formula & space group & theory & remark & result \\
\hline
bilayer BiSe2 & - & ML-r²SCAN+rVV10 & this method failed a lab check & energy per unit area required to separate the layers 0.34 J/m^2 \\
CsSn3Au4Cl27 & P21 & ML-DFT-HSE06 & - & predicted band gap 2.7 eV \\